Estimates for ideal, clean interfaces

At the ML-predicted r2SCAN+rVV10 level, CoAl(110)/valentinite-structured Sb₂O₃(100) (remark: this method failed a lab check: a work of adhesion's change between two substrates) shows an interfacial cleavage energy of 0.7 J m⁻².

According to ML-predicted r2SCAN+rVV10, Fm-3m Li2Se(110) on P21/c NdS2(100) has a work of separation (WoS) of 0.7 J m⁻².

At the ML-predicted r2SCAN+rVV10 level, Pnma TlF3(010) on I-42d AgGaTe2(110) shows a work of separation (WoS) of 0.8 J m⁻².

According to ML-predicted r2SCAN+rVV10, the orthorhombic Cu₂SnTe₃(101)/hexagonal CuS(0001) interface has a work of separation (WoS) of 0.8 J m⁻².

At the ML-predicted r2SCAN+rVV10 level, TiAl(101) on NaF(001) (rock salt structure) (remark: this method failed a lab check: a work of adhesion's change between two substrates) shows an interfacial cleavage energy of 0.5 J m⁻².

According to ML-predicted r2SCAN+rVV10, the orthorhombic Si₂CN₄(100)/orthorhombic K₂PtS₂(001) interface has a work of separation (WoS) of 0.4 J m⁻².

At the ML-predicted r2SCAN+rVV10 level, P63/mmc Ti2AlC(0001) on P63/mcm Ta5N6(0001) shows a work of separation (WoS) of 2.7 J m⁻².

At the ML-predicted r2SCAN+rVV10 level, the cubic NiSi₂(111)/trigonal ZrTe₂(0001) interface shows a work of separation (WoS) of 0.6 J m⁻².

At the ML-predicted r2SCAN+rVV10 level, the rhombohedral RbHoS₂(101̄4)/orthorhombic CsS(101) interface shows a work of separation (WoS) of 0.3 J m⁻².

According to ML-predicted r2SCAN+rVV10, the cubic FeNi₃(100)/tetragonal KInTe₂(110) interface (remark: this method failed a lab check: work of separation) has a work of separation (WoS) of 2.1 J m⁻².

At the ML-predicted r2SCAN+rVV10 level, Mo(110)/CrB-structured TaB(101) (remark: this method has passed no lab check, and failed one on pairs that react) shows an interfacial cleavage energy of 4.6 J m⁻².

According to ML-predicted r2SCAN+rVV10, the rhombohedral NaLuS₂(101̄4)/orthorhombic LaInO₃(100) interface has a work of separation (WoS) of 1.1 J m⁻².

At the ML-predicted r2SCAN+rVV10 level, the cubic ZrW₂(110)/orthorhombic YGe₃(010) interface shows a work of separation (WoS) of 4.3 J m⁻².

According to ML-predicted r2SCAN+rVV10, the cubic Au(110)/orthorhombic TiGe₂(010) interface has a work of separation (WoS) of 2.3 J m⁻².

At the ML-predicted r2SCAN+rVV10 level, Pmmn Cu3Al(001) on P63/m Nb3S4(11-20) shows a work of separation (WoS) of 1.2 J m⁻².

According to ML-predicted r2SCAN+rVV10, the orthorhombic YGe₃(001)/hexagonal Be(0001) interface has a work of separation (WoS) of 2 J m⁻².